Rough figures, taken from calculations and perturbed at random

compound	space group	system	theory	remark	result
AlN	-	pair made of silicon replacing aluminum and a missing nitrogen atom (Si_Al–v_N)	approximate HSE	-	transition level above valence band (+2/+1) 2.78 eV
low quartz (SiO2)	-	pair made of tin replacing silicon and an interstitial sodium atom (Sn_Si–Na_i)	approximate HSE	-	transition level above valence band (+1/0) 5.28 eV
GaSb	-	pair made of tellurium replacing antimony and tellurium replacing antimony (Te_Sb–Te_Sb)	approximate HSE	-	binding energy (positive if they attract) (Te_Sb(+1) + Te_Sb(+1) → Te_Sb–Te_Sb(+2)) -0.55 eV
hexagonal La2O3	-	diffusion of interstitial boron, +3 charge state	approximate HSE	The lowest form's or the saddle's largest moves, in the smaller cell and then in HSE06, add up to over 0.8 Å, so HSE06's value is less sure	migration barrier (within the (0 0 1) plane) 1.46 eV
GaN	P63mc	Co migration by the interstitial mechanism, wurtzite, charge +1, unpaired electrons: 2	approximate r²SCAN	-	migration barrier (within the (0 0 1) plane) 0.86 eV
o-HfO2	Pca2_1	pair made of tantalum replacing hafnium and yttrium replacing hafnium (Ta_Hf–Y_Hf)	approximate HSE	some electrons of Ta_Hf–Y_Hf(-3) may be the host's own; some electrons of Ta_Hf–Y_Hf(-4) may be the host's own	transition level above valence band (-3/-4) 6.3 eV
zinc-blende Si0.5Ge0.5	-	pair made of boron replacing germanium and an interstitial oxygen atom (B_Ge–O_i), alloy with ordered site occupancy	approximate HSE	-	binding energy (positive if they attract) (Fermi level at the valence band's top) 1.22 eV
4H-SiC	-	pair made of boron replacing carbon and phosphorus replacing carbon (B_C–P_C)	approximate HSE	-	transition level below conduction band (+1/0) 2.35 eV
rhombohedral LiTaO3	-	diffusion of interstitial nitrogen, -3 charge state	approximate r²SCAN	-	migration barrier (in all three dimensions) 1.44 eV
monoclinic InGaZnO4	P2/m	pair made of hafnium replacing indium and tungsten replacing indium (Hf_In–W_In), alloy with ordered site occupancy	approximate HSE	-	binding energy (positive if they attract) (Hf_In(+1) + W_In(+2) → Hf_In–W_In(+3)) -0.11 eV
Si	-	pair made of aluminum at a substitutional site and an interstitial oxygen atom (Al_Si–O_i)	approximate HSE	-	binding energy (positive if they attract) (between neutral defects) 0.13 eV
θ-Al2O3	-	diffusion of interstitial cobalt, neutral, unpaired electrons: 1	approximate r²SCAN	-	migration barrier (along [0 1 0]) 0.25 eV
rutile GeO2	-	diffusion of interstitial gold, +3 charge state	approximate HSE	-	migration barrier (along [0 0 1]) 0.37 eV
monoclinic ZrO2	P2_1/c	pair made of nitrogen replacing oxygen and scandium replacing zirconium (N_O–Sc_Zr)	approximate HSE	the host may rearrange around N_O–Sc_Zr(+3)	binding energy (positive if they attract) (N_O(+4) + Sc_Zr(-1) → N_O–Sc_Zr(+3)) 1.17 eV
GaAs	-	pair made of silicon replacing arsenic and a missing gallium atom (Si_As–v_Ga)	approximate HSE	Si_As–v_Ga can rearrange into a lower defect	transition level above valence band (-2/-3) 1.2 eV
CdTe	-	pair made of indium replacing cadmium and a missing tellurium atom (In_Cd–v_Te)	approximate HSE	-	binding energy (positive if they attract) (In_Cd(+1) + v_Te(0) → In_Cd–v_Te(+1)) 0.35 eV
HfZrO4	Pc	La on Zr's site next to Ta on Hf's site, an ordered alloy	approximate HSE	some electrons of La_Zr–Ta_Hf(-4) may be the host's own; some electrons of Ta_Hf(-3) may be the host's own	binding energy (positive if they attract) (La_Zr(-1) + Ta_Hf(-3) → La_Zr–Ta_Hf(-4)) 0.27 eV
Si2N2O	Cmc21	N on O's site next to O on N's site	approximate HSE	-	binding energy (positive if they attract) (N_O(-1) + O_N(-1) → N_O–O_N(-2)) 0.28 eV
ZnO	-	pair made of chlorine replacing oxygen and sodium replacing zinc (Cl_O–Na_Zn)	approximate HSE	a level of Na_Zn may be missing	binding energy (positive if they attract) (Fermi level at mid-gap) 0.58 eV
wurtzite BeO	P6_3mc	pair made of fluorine replacing oxygen and fluorine replacing oxygen (F_O–F_O)	approximate HSE	-	transition level above valence band (+2/0) 6.51 eV
zinc-blende InP	F-43m	Si on In's site next to interstitial H	approximate HSE	-	transition level above valence band (+2/0) 0.64 eV
Ge	-	pair made of antimony at a substitutional site and antimony at a substitutional site (Sb_Ge–Sb_Ge)	approximate HSE	-	binding energy (positive if they attract) (Fermi level at the valence band's top) -0.18 eV
hexagonal BN	-	pair made of oxygen replacing nitrogen and oxygen replacing nitrogen (O_N–O_N)	approximate HSE	-	binding energy (positive if they attract) (O_N(+1) + O_N(+1) → O_N–O_N(+2)) -1.35 eV
β-Ga2O3	-	pair made of fluorine replacing oxygen and an interstitial hydrogen atom (F_O–H_i)	approximate HSE	-	binding energy (positive if they attract) (between neutral defects) 0.13 eV
rutile SnO2	-	diffusion of the Hf_Sn-v_Sn complex, -4 charge state	approximate r²SCAN	r2SCAN's barrier changed by -0.36 eV from the smaller supercell to the larger, so it may not be converged in the cell's size	migration barrier (along [0 0 1]) 3.29 eV
Si3N4	P63/m	Au migration by the interstitial mechanism, β-phase, charge +1	approximate r²SCAN	-	migration barrier (along [0 0 1]) 0.01 eV
zircon-type HfSiO4	-	diffusion of interstitial potassium, +1 charge state	approximate HSE	-	migration barrier (along [0 0 1]) 0.26 eV
fluorite-type CoSi2	-	diffusion of the Pt_Co-v_Co complex	approximate r²SCAN	-	migration barrier (in all three dimensions) 2.58 eV
cubic C	Fd-3m	sulfur at a substitutional site (S_C)	approximate HSE	-	transition level above valence band (+1/0) 3.5 eV
cubic Sc2O3	-	oxygen divacancy (v_O–v_O)	approximate HSE	-	binding energy (positive if they attract) (v_O(+1) + v_O(+2) → v_O–v_O(+3)) -0.24 eV
ZnSe	-	pair made of nitrogen replacing selenium and a missing zinc atom (N_Se–v_Zn)	approximate HSE	the host may rearrange around N_Se–v_Zn(+1); N_Se–v_Zn can rearrange into a lower defect	transition level above valence band (+1/-2) 0.59 eV